Surrogate-model predictions

Crystal, Theory, Remark, Work of separation [J/m^2]
TiSi₂(111) (Fddd) on an YPtSb(110) substrate, estimated r²SCAN+rVV10, this method failed a lab check: work of separation, 1.9
Cmcm NbB(010) on Fm-3m Cs2GeF6(111), estimated r²SCAN+rVV10, this method failed a lab check: work of separation, 0.51
R-3 ZnPtF6(01-12) on Pnma CaTiO3(100), estimated r²SCAN+rVV10, -, 1.21
Ni(110) on a ZrPtGe(100) substrate, estimated r²SCAN+rVV10, -, 4.78
Nb(110)–MgF₂(100) interface, estimated r²SCAN+rVV10, this method failed a lab check: a work of adhesion's change between two substrates, 0.65
Bi(0001)–ZrSi(111) interface, estimated r²SCAN+rVV10, "this method has passed no lab check, and failed one on pairs that react", 0.91
I4/mcm CuAl2(101) on P4/nmm CaHBr(001), estimated r²SCAN+rVV10, this method failed a lab check: work of separation, 0.19
ZrSi₂(010) on a LiGa(111) substrate, estimated r²SCAN+rVV10, -, 1.84
Pnma FeB(110) on C2221 BaNb2O6(001), estimated r²SCAN+rVV10, this method failed a lab check: work of separation, 2.05
ZnCl₂(010) on a BaZnO₂(011̄2) substrate, estimated r²SCAN+rVV10, -, 1.23
V₃Sn(100) on a SrY₂O₄(001) substrate, estimated r²SCAN+rVV10, this method failed a lab check: work of separation, 1.76
I4/mcm Mo5Ge3(110) on Cmcm Al2TiO5(010), estimated r²SCAN+rVV10, this method failed a lab check: work of separation, 1.31
ScPt(111) on a Ga₂Te₅(100) substrate, estimated r²SCAN+rVV10, this method failed a lab check: work of separation, 2.05
Pbcn Mo2C(010) on Pm-3m ThRh3(111), estimated r²SCAN+rVV10, -, 4.34
Fm-3m ZrN(100) on Pna21 BiInO3(100), estimated r²SCAN+rVV10, this method failed a lab check: work of separation, 2.45
HfW₂(110) on a CoSi₂(110) substrate, estimated r²SCAN+rVV10, -, 5.27